| Crystal | Symmetry | System | Functional | Remark | Result |
|---|---|---|---|---|---|
| Bi (011̄5) (R3̄m)/TiP₂S₆ (110) (Fdd2) interface | - | - | ML-r2SCAN+rVV10 with HSE06 band edges | this method failed a lab check | electron barrier height 0.39 eV |
| amorphous Ge35Si23Se38S4 | - | - | ML-r2SCAN+D3 | a learned potential made the glass | energy of formation (E_form) -0.12 eV atom⁻¹ |
| BeTe (110) (F4̄3m) covered by SrS (100) (Fm3̄m) | - | - | ML-r2SCAN+rVV10 with HSE06 band edges | - | valence band offset Ev(SrS) − Ev(BeTe) -0.75 eV |
| CuIn5Te4S4 | F-43m | - | ML-r²SCAN | - | ΔHf -0.53 eV atom⁻¹ |
| film of Ag₃Sb on ZnO (0001̄) | - | - | ML-r2SCAN with HSE06 band edges | this method failed a lab check | electron barrier height 0.85 eV |
| La6CoPd2Pt | P21/c | (010) surface | ML-RPBE | - | ΔE_S (RPBE) -3.14 eV |
| cobalt diselenide (CoSe₂) | No. 205 | interchange of one Co atom and one Se atom, charge: 0 | ML-r²SCAN | - | formation energy of a close antisite pair 5.21 eV |
| amorphous Mg–Te–Zr–O–N (19.3 at.% Mg, 15 at.% Te, 8.6 at.% Zr, 38.3 at.% O and 18.8 at.% N) | - | - | ML-r2SCAN+rVV10 | a learned potential made the glass | formation energy relative to the pure elements -1.93 eV atom⁻¹ |
| KAg₃Se₂ | No. 227 | - | ML-r²SCAN | - | electron band mass 0.238 m0 |
| VH₂ (110) (Fm3̄m)/PbBi₂S₄ (001) (Pnma) interface | - | - | ML-r2SCAN+rVV10 with HSE06 band edges | this method failed a lab check | electron barrier height -0.30 eV |
| amorphous Hf–Sc–O–N (25.7 at.% Hf, 12.1 at.% Sc, 47.9 at.% O and 14.3 at.% N) | - | - | ML-r²SCAN | a learned potential made the glass | static dielectric constant 22.3 |
| Ag₂CdSnSeS₃(010) surface | No. 7 | - | ML-r²SCAN | - | ionization potential (IP) 5.93 eV |
| Y16Zn3Ag10Au2 | P2/m | - | ML-r²SCAN | - | predicted bandgap 0.00 eV |
| Y₃PtIn | No. 12 | - | ML-r²SCAN | - | predicted bandgap 0.00 eV |
| DyCd₄(103) surface | No. 74 | - | ML-r²SCAN | - | vacuum work function 3.85 eV |
| crystalline MoAlN₂/amorphous HfSiO₄ stack | - | - | ML-r²SCAN | a learned potential made the glass | unrelaxed W_sep 1.68 J m-2 |